Calculated results with some random noise added

Task: estimate the approximate HSE06 result for a nearest-neighbor pair of Si replacing a Hf atom and a Si_Hf substitution in monoclinic HfO2.
Answer: neutral complex dissociation energy 0.93 eV